Within ML-r2SCAN, Sr4PtN (C2/c) is found to have an absorption cross section per unit volume of a small sphere in water from 700 to 1350 nm of 14.0 μm²/μm³.